Surrogate-model predictions

B1 LaBi(100)/orthorhombic Pd₂B(110) / ML-r2SCAN+rVV10 / work of separation: 1.68 J m-2
cubic SrO(100)/rhombohedral Sb₂Te₂Se(0001) / ML-r2SCAN+rVV10 / work of separation: 0.39 J m-2
P63/mmc VP(10-10) on P63mc AlN(10-10) / ML-r2SCAN+rVV10 (remark: this method failed a lab check: work of separation) / work of separation: 1.26 J m-2
Pm-3n Cr3Si(110) on Cmcm FeAl6(100) / ML-r2SCAN+rVV10 / work of separation: 4.63 J m-2
Ba(110) coating on NiSi₂(111) / ML-r2SCAN+rVV10 (remark: this method has passed no lab check, and failed one on pairs that react) / work of separation: 1.96 J m-2
cubic antiperovskite K₃OI(110)/chalcopyrite-type ZnSnSb₂(110) / ML-r2SCAN+rVV10 / work of separation: 0.33 J m-2
orthorhombic SiSe₂(110)/cubic BaO(100) / ML-r2SCAN+rVV10 / work of separation: 0.26 J m-2
C49 ZrSi₂(001)/cubic CeO₂(110) / ML-r2SCAN+rVV10 (remark: this method failed a lab check: work of separation) / work of separation: 1.67 J m-2
P6422 TaSi2(10-10) on F-43m TiNiSn(110) / ML-r2SCAN+rVV10 (remark: this method failed a lab check: work of separation) / work of separation: 3.06 J m-2
cubic PtAl(111)/hexagonal Al₅C₃N(0001) / ML-r2SCAN+rVV10 (remark: this method failed a lab check: work of separation) / work of separation: 1.84 J m-2
monoclinic MoO₂(10-1)/cubic Pd₃Sn(111) / ML-r2SCAN+rVV10 / work of separation: 1.15 J m-2
tetragonal FePt(001)/orthorhombic HfGeTe₄(010) / ML-r2SCAN+rVV10 (remark: this method failed a lab check: work of separation) / work of separation: 2.2 J m-2
P-6m2 WC(10-10) on Fm-3m Fe3Al(110) / ML-r2SCAN+rVV10 / work of separation: 5.09 J m-2
tetragonal Hf₂Ge(112)/tetragonal CoSn₂(110) / ML-r2SCAN+rVV10 / work of separation: 3 J m-2
orthorhombic Nb₂C(201)/cubic TiN(100) / ML-r2SCAN+rVV10 / work of separation: 3.34 J m-2
cubic MgAu(111)/tetragonal BiOI(001) / ML-r2SCAN+rVV10 (remark: this method failed a lab check: work of separation) / work of separation: 0.53 J m-2
orthorhombic NbB(001)/cubic YSb(100) / ML-r2SCAN+rVV10 / work of separation: 2.42 J m-2
tetragonal CuGaSe₂(110)/cubic Rb₃AuO(110) / ML-r2SCAN+rVV10 / work of separation: 0.42 J m-2
Pm-3m HoMg(100) on Fd-3m Si(110) / ML-r2SCAN+rVV10 (remark: this method failed a lab check: work of separation) / work of separation: 3.21 J m-2
I-42d AgAlTe2(110) on Pnma Rb2ZnCl4(010) / ML-r2SCAN+rVV10 / work of separation: 0.39 J m-2
P63/mcm Hf5Si3(10-10) on Fm-3m NiSi2(110) / ML-r2SCAN+rVV10 / work of separation: 3.69 J m-2
cubic Li₂AgSb(100)/cubic SrTe(100) / ML-r2SCAN+rVV10 / work of separation: 0.88 J m-2
Fm-3m Ir(110) on I4/mmm WSi2(001) / ML-r2SCAN+rVV10 / work of separation: 5.17 J m-2
inverse perovskite Ti₃AlN(100)/tetragonal CuGaSe₂(110) / ML-r2SCAN+rVV10 (remark: this method failed a lab check: work of separation) / work of separation: 1.64 J m-2